formula  space group  functional  lightness (L*)
Y5ScCu6  Immm, No. 71  ML-r2SCAN  69
Zr2Ni3Cu2  C2/m, No. 12  ML-r2SCAN  79
MoNi2Te3  P2_1/m, No. 11  ML-r²SCAN+rVV10  73
SrLa2MnTeIr2  Pm, No. 6  ML-r2SCAN  70